Rough figures, taken from calculations and perturbed at random.

Here the Ec(top layer) - Ec(bottom layer) for the 2D heterostructure CaI2/BiBrTe is given by approximate r2SCAN+rVV10 with HSE06 band edges as about 1.87 eV.
Based on approximate PBE0, the charge-state transition level (-4/-6) referenced to the VBM for Ge replacing Al adjacent to C replacing Al in corundum (aluminum(III) oxide) (remark: C_Al–Ge_Al(-4) can rearrange into a lower defect; C_Al–Ge_Al(-4) has rearranged away from the named sites; the host may rearrange around C_Al–Ge_Al(-4); C_Al–Ge_Al(-4) may not be converged; C_Al–Ge_Al(-6) has rearranged away from the named sites; some electrons of C_Al–Ge_Al(-6) may be the host's own; C_Al–Ge_Al(-6) may not be converged) is estimated at about 7.94 eV.
System: boron occupying germanium or silicon sites at the interface of silicon grown on (001)-oriented Si0.75Ge0.25 (at a coverage of 1.66 × 10¹⁴ atoms cm⁻²) (remark: the alloy is an ordered stand-in); functional: approximate r2SCAN meta-GGA; segregation energy E_seg from the Si0.75Ge0.25 interior: -0.04 eV.
Our approximate r2SCAN (VASP, relaxed) estimate of the change in electron barrier height (ΔΦB,n) for In_Si at the a-Ti0.33(Si,Ge)0.67/Si0.5Ge0.5 contact (sample 4, plane 2, site 1, neighbours: 1 Ge, 3 Si) is 0.16 eV.
In this work, the energy change on segregation from the bulk for Sb for Si in plane 4 (site 1, with 4 Si as neighbours) at a contact of amorphous Mo0.33Si0.67 on Si, sample 2 at the approximate r2SCAN (Ansatz, on VASP's structure, k points: 4, spin orbit: False) level is -0.27 eV.
